Estimates for ideal, clean interfaces

ML-estimated r²SCAN+rVV10 gives cubic GeTe (100) on tetragonal CdSnAs2 (110) a work per unit area to separate the interface into two free surfaces of 0.71 J m⁻².
ML-estimated r²SCAN+rVV10 predicts that hexagonal Zr5Ge3 (10-10) on monoclinic ScTaO4 (010) (remark: this method failed a lab check: work of separation) has a work per unit area to separate the interface into two free surfaces of 1.82 J m⁻².
ML-estimated r²SCAN+rVV10 gives orthorhombic YSi (010) on hexagonal NiSb (10-10) a work per unit area to separate the interface into two free surfaces of 1.94 J m⁻².
ML-estimated r²SCAN+rVV10 predicts that hexagonal CrSb (10-10) on tetragonal Ta3B2 (111) has a work per unit area to separate the interface into two free surfaces of 3.35 J m⁻².
ML-estimated r²SCAN+rVV10 gives tetragonal Rb2HgO2 (001) on B1 MgO (100) a work per unit area to separate the interface into two free surfaces of 0.41 J m⁻².
ML-estimated r²SCAN+rVV10 predicts that orthorhombic LaRh (001) on tetragonal CuInSe2 (110) (remark: this method failed a lab check: work of separation) has a work per unit area to separate the interface into two free surfaces of 1.86 J m⁻².
ML-estimated r²SCAN+rVV10 gives tetragonal YSi2 (001) on oP10-CrB4 (101) a work per unit area to separate the interface into two free surfaces of 2.34 J m⁻².
ML-estimated r²SCAN+rVV10 gives monoclinic TaTe2 (20-1) on D8m W5Si3 (100) a work per unit area to separate the interface into two free surfaces of 1.25 J m⁻².
ML-estimated r²SCAN+rVV10 predicts that CsCl-type YAg (110) on tetragonal RuIn3 (101) (remark: this method failed a lab check: work of separation) has a work per unit area to separate the interface into two free surfaces of 2.28 J m⁻².
ML-estimated r²SCAN+rVV10 predicts that an Ag (111) coating on Mg-terminated aluminium diboride-type MgB2 (0001) (remark: this method has passed no lab check, and failed one on pairs that react) has a reversible work per unit area to separate the interface into two free surfaces of 2.3 J m⁻².
ML-estimated r²SCAN+rVV10 gives tetragonal MoO2 (100) on trigonal Li2ZrF6 (10-10) (remark: this method failed a lab check: work of separation) a work per unit area to separate the interface into two free surfaces of 0.38 J m⁻².
ML-estimated r²SCAN+rVV10 gives orthorhombic Rb2S3 (110) on monoclinic BiVO4 (110) a work per unit area to separate the interface into two free surfaces of 0.48 J m⁻².
ML-estimated r²SCAN+rVV10 predicts that cubic RuSe2 (100) on rhombohedral CuAlO2 (01-12) has a work per unit area to separate the interface into two free surfaces of 0.79 J m⁻².
ML-estimated r²SCAN+rVV10 predicts that Cu3Au-type HfIr3 (111) on rhombohedral Zr3O (0001) has a work per unit area to separate the interface into two free surfaces of 5.4 J m⁻².
ML-estimated r²SCAN+rVV10 gives P-3m1 Ag2F(01-11) on Fm-3m K2S(110) (remark: this method failed a lab check: work of separation) a work per unit area to separate the interface into two free surfaces of 0.95 J m⁻².
ML-estimated r²SCAN+rVV10 gives an Y (0001) coating on K-terminated cubic perovskite-type KMgF3 (001) (remark: this method failed a lab check: a work of adhesion's change between two substrates) a reversible work per unit area to separate the interface into two free surfaces of 0.47 J m⁻².
ML-estimated r²SCAN+rVV10 gives cubic SrHg (100) on L12 VRh3 (111) a work per unit area to separate the interface into two free surfaces of 2.54 J m⁻².
ML-estimated r²SCAN+rVV10 gives tetragonal LaCuOSe (100) on cubic BaZrO3 (110) a work per unit area to separate the interface into two free surfaces of 0.97 J m⁻².
ML-estimated r²SCAN+rVV10 gives monoclinic Ti8Se3 (20-1) on tetragonal Ca4As2O (001) (remark: this method failed a lab check: work of separation) a work per unit area to separate the interface into two free surfaces of 1.46 J m⁻².
ML-estimated r²SCAN+rVV10 gives orthorhombic Mo2C (010) on trigonal CaCd2Sb2 (0001) (remark: this method failed a lab check: work of separation) a work per unit area to separate the interface into two free surfaces of 2 J m⁻².
ML-estimated r²SCAN+rVV10 predicts that body-centered cubic Nb (100) on hexagonal Ru (10-10) has a work per unit area to separate the interface into two free surfaces of 5.23 J m⁻².
ML-estimated r²SCAN+rVV10 predicts that P63/mcm Ta5N6(0001) on P63/mmc Ta4AlC3(0001) has a work per unit area to separate the interface into two free surfaces of 2.64 J m⁻².
ML-estimated r²SCAN+rVV10 gives D8m W5Si3 (110) on L12 ThRh3 (110) a work per unit area to separate the interface into two free surfaces of 4.98 J m⁻².
ML-estimated r²SCAN+rVV10 predicts that Pca21 PtGeSe(010) on Pbam PbZrO3(001) has a work per unit area to separate the interface into two free surfaces of 0.73 J m⁻².